non-crystalline Ga0.63Y0.31Ti0.06O1.53 by ML-r²SCAN (remark: a learned potential made the glass) => estimated band gap including tail states 3.52 eV